Estimates for ideal, clean interfaces

Within ML-predicted r2SCAN+rVV10, SrGa4(103) (I4/mmm) grown on VNi3(101) (I4/mmm) is found to have a work of separation per unit area of 3.32 J/m².
NaH(100) (Fm-3m) grown on Bi2MgO6(110) (P42/mnm) was studied in ML-predicted r2SCAN+rVV10, where its work of separation per unit area equals 3.48 J/m².
Within ML-predicted r2SCAN+rVV10, La2O3(01-11) (P-3m1) grown on NaN3(01-12) (R-3m) is found to have a work of separation per unit area of 0.57 J/m².
Within ML-predicted r2SCAN+rVV10, Ta2N(11-2-1) (P-31m) grown on FeF2(101) (P42/mnm) (remark: this method failed a lab check: work of separation) is found to have a work of separation per unit area of 2.08 J/m².
Within ML-predicted r2SCAN+rVV10, Pm-3n Nb3Sn(110) on F-43m CuCl(110) (remark: this method failed a lab check: work of separation) is found to have a work of separation per unit area of 2.44 J/m².
Within ML-predicted r2SCAN+rVV10, BaTiO3(100) (P4mm) grown on PtP2(100) (Pa-3) is found to have a work of separation per unit area of 1.32 J/m².
HfN(100) (Fm-3m) grown on NbP(101) (I41md) was studied in ML-predicted r2SCAN+rVV10, where its work of separation per unit area equals 2.81 J/m².
Within ML-predicted r2SCAN+rVV10, TaB2(10-11) (P6/mmm) grown on V3B2(100) (P4/mbm) is found to have a work of separation per unit area of 4.44 J/m².
Within ML-predicted r2SCAN+rVV10, P63/mmc La(0001) on Pm-3m SrHg(110) is found to have a work of separation per unit area of 1.48 J/m².
Within ML-predicted r2SCAN+rVV10, Sb2Te(0001) (P-3m1) grown on NdCd(110) (Pm-3m) is found to have a work of separation per unit area of 1.4 J/m².
Within ML-predicted r2SCAN+rVV10, InF3(01-12) (R-3c) grown on AlGa3N4(010) (Cm) [wurtzite (11-20)] is found to have a work of separation per unit area of 2.21 J/m².
Ag(001) on a RuSi(110) substrate was studied in ML-predicted r2SCAN+rVV10 (remark: this method has passed no lab check, and failed one on pairs that react), where its interface separation energy equals 2.33 J/m².